{"formula": "In2Se3 (indium sesquiselenide)", "sg": "Pnma", "case": "(101)-oriented surface", "xc": "ML-BEEF-vdW, on RPBE's structures", "adsorption energy of N by BEEF-vdW [eV]": 2.09}
{"formula": "glassy yttrium aluminum silicon tantalum oxide (Al/(Y+Al+Si+Ta) = 0.36, Si/(Y+Al+Si+Ta) = 0.1, Ta/(Y+Al+Si+Ta) = 0.08)", "xc": "ML-DFT (r2SCAN)", "remark": "a learned potential made the glass", "formation energy [eV/atom]": -3.41}
{"formula": "CoFePuO6", "sg": "P-31c", "xc": "ML-r2SCAN+U", "energy of formation [eV per atom]": -1.93}
{"formula": "YAl3C3", "sg": "R-3m", "case": "(10-11) surface", "xc": "ML-DFT (r2SCAN)", "work function [eV]": 3.54}
{"formula": "AgAlSiS4", "sg": "I-4", "case": "Ru substituting for Si", "xc": "ML-hybrid DFT (HSE06)", "remark": "further charges may be stable", "transition level above valence band (0/-1) [eV]": 1.96}
{"formula": "Al with Ga in solid solution (500 K)", "xc": "ML-DFT (r2SCAN)", "free energy of segregation to grain boundaries [eV]": -0.24}
{"formula": "LuNbO4 (lutetium orthoniobate)", "sg": "I41/a", "case": "Se substituting for O", "xc": "ML-hybrid DFT (HSE06)", "remark": "further charges may be stable", "transition level above valence band (+1/0) [eV]": 1.90}
{"formula": "film of TaAl3 on β-Ga2O3 (001)", "xc": "ML-r2SCAN with HSE06 band edges", "remark": "this method failed a lab check", "electron barrier [eV]": -0.13}
{"formula": "InSb (indium monoantimonide)", "sg": "P312", "case": "(0001)-oriented surface", "xc": "ML-DFT (r2SCAN)", "work function [eV]": 4.53}
{"formula": "glassy strontium zirconium titanium hafnium oxide (Ti/(Sr+Zr+Ti+Hf) = 0.23, Zr/(Sr+Zr+Ti+Hf) = 0.22, Hf/(Sr+Zr+Ti+Hf) = 0.21)", "xc": "ML-r2SCAN+rVV10", "remark": "a learned potential made the glass", "density [g/cm³]": 5.52}
{"formula": "Sr2Ti8Cu7Pd7O46", "sg": "P-1", "case": "neutral O vacancy defect, at the O-rich extreme", "xc": "ML-DFT (r2SCAN)", "defect formation energy [eV]": -0.20}
{"formula": "Nb (columbium)", "sg": "Pm-3n", "case": "isolated In impurity", "xc": "ML-DFT (r2SCAN)", "heat of solution from its element [eV]": -0.51}